## LaRb₃I₆ (#176)
ML-r²SCAN+rVV10 results
formation energy: -1.7 eV/atom

## VNb₃ (#225)
ML-DFT-r2SCAN results
formation energy: 0.0 eV/atom